Formula, Symmetry, System, Theory, Remark, Result
ScNb4C4, I4/m, -, ML-r2SCAN, -, Poisson's ratio σ 0.220
YGa2Fe9Pt8 intermetallic, "P4/nmm, tetragonal", -, ML-r2SCAN, -, real permittivity ε′ at 633 nm -3.0
RbAu(BrO3)4, C2, -, ML-r2SCAN, -, max. energy harvesting FoM 0.90 GPa
potassium praseodymium gadolinium oxide (K2PrGdO4), "P2/m, monoclinic", -, ML-r²SCAN + SOC, -, spin-splitting energy ΔE (VB) 0.00 meV
sodium mercury antimonide (Na4HgSb2), "R-3m, rhombohedral", -, ML-r²SCAN+rVV10, -, conduction-band density-of-states effective mass 0.83 m0
Hf6ZrIn intermetallic, "Amm2, orthorhombic", -, ML-r2SCAN, -, imaginary part of the dielectric constant at a wavelength of 633 nm 22.4
BaSr3Ti4O12, P4/mmm, -, ML-r²SCAN shifted to the HSE06 gap, -, α_direct at λ = 589 nm 0.0 per μm
clinopyroxene CaMgGe2O6, -, chromium replacing magnesium, ML-HSE06, further charges may be stable, trap depth E_c − E_t (+1/0) 1.55 eV
potassium mercury aluminum bromide (KHgAlBr6), "P-31c, trigonal", -, ML-r²SCAN shifted to the HSE06 gap, -, long-wavelength refractive index 1.88
BaHfPt intermetallic, "P4/nmm, tetragonal", -, ML-r²SCAN+rVV10, -, minimum unscreened plasma energy over polarizations 2.19 eV
rhodium copper boride (Rh5Cu5B2), "F-43m, cubic", -, ML-r2SCAN, -, elastic modulus c44 82.7 GPa
Zn3Rh intermetallic, "Pm-3n, cubic", -, ML-r2SCAN, -, ω_max 237 cm-1